Ag(100)/1L WS2 / ML-r2SCAN+rVV10 / unrelaxed work of separation W_sep 0.7 J/m^2
monolayer MoSi2N4 on Pb(110) / ML-r2SCAN+rVV10 / unrelaxed work of separation W_sep 0.3 J/m^2
HfTe2/1L MoSi2N4 / ML-r2SCAN+rVV10 / unrelaxed work of separation W_sep 0.3 J/m^2
monolayer α-In2Se3 (tetrahedral In down) on NbN(100) / ML-r2SCAN+rVV10 / unrelaxed work of separation W_sep 1.5 J/m^2
monolayer HfSe2 on Hf(0001) / ML-r2SCAN+rVV10 / unrelaxed work of separation W_sep 2.0 J/m^2
monolayer InSe on ZrN(100) / ML-r2SCAN+rVV10 / unrelaxed work of separation W_sep 1.7 J/m^2
Re(0001)/1L PdSe2 / ML-r2SCAN+rVV10 / unrelaxed work of separation W_sep 4.0 J/m^2
TaSe2/1L BiOI / ML-r2SCAN+rVV10 / unrelaxed work of separation W_sep 0.2 J/m^2
Pt3Sn(111)/1L phosphorene / ML-r2SCAN+rVV10 / unrelaxed work of separation W_sep 2.1 J/m^2
Ru(0001)/1L WS2 / ML-r2SCAN+rVV10 / unrelaxed work of separation W_sep 1.5 J/m^2
monolayer PtTe2 on HfSiS / ML-r2SCAN+rVV10 / unrelaxed work of separation W_sep 0.3 J/m^2
NiTe2/1L InSe / ML-r2SCAN+rVV10 / unrelaxed work of separation W_sep 0.3 J/m^2
Ca2N/1L phosphorene / ML-r2SCAN+rVV10 / unrelaxed work of separation W_sep 1.8 J/m^2
PdBi2/1L MoSe2 / ML-r2SCAN+rVV10 / unrelaxed work of separation W_sep 0.4 J/m^2
TiN(110)/1L GaS / ML-r2SCAN+rVV10 / unrelaxed work of separation W_sep 1.9 J/m^2
Ir(111)/1L h-BN / ML-r2SCAN+rVV10 / unrelaxed work of separation W_sep 0.4 J/m^2
In(101)/1L MoSe2 / ML-r2SCAN+rVV10 / unrelaxed work of separation W_sep 0.4 J/m^2
Ti(0001)/1L PdS2 / ML-r2SCAN+rVV10 / unrelaxed work of separation W_sep 6.9 J/m^2
Mg(10-10)/1L BiOCl / ML-r2SCAN+rVV10 / unrelaxed work of separation W_sep 0.5 J/m^2
monolayer ZrS2 on TaS2 / ML-r2SCAN+rVV10 / unrelaxed work of separation W_sep 0.3 J/m^2
Zr(10-10)/1L MoSe2 / ML-r2SCAN+rVV10 / unrelaxed work of separation W_sep 2.3 J/m^2
Bi(01-12)/1L Bi2Te3 / ML-r2SCAN+rVV10 / unrelaxed work of separation W_sep 0.3 J/m^2
Ni(111)/1L GaTe / ML-r2SCAN+rVV10 / unrelaxed work of separation W_sep 1.1 J/m^2
monolayer antimonene on Ca2N / ML-r2SCAN+rVV10 / unrelaxed work of separation W_sep 1.8 J/m^2